compound & space group & method & result \\
\hline
Ba2NbO4 & No. 139 & ML-PBEsol, from the Fermi surface & mean plasma frequency 2.90 eV \\
LiAgGa & No. 187 & ML-DFT-r2SCAN & plasma frequency 7.17 eV \\
Ba2CaAu3Bi4 & P-4m2 & ML-r²SCAN+rVV10 & plasma frequency 3.53 eV \\
TaMg2Sn & No. 123 & ML-DFT-r2SCAN & plasma frequency 4.63 eV \\
UCu2Bi8Te6 & Pmmm & ML-r²SCAN+rVV10 & plasma frequency 3.28 eV \\
Y2AgAu6Ga & No. 166 & ML-DFT-r2SCAN & plasma frequency 4.58 eV \\
Sc2Ru3Mo & No. 51 & ML-DFT-r2SCAN & plasma frequency 3.96 eV \\
KNiNp2S4 & Cmcm & ML-DFT-r2SCAN & plasma frequency 1.07 eV \\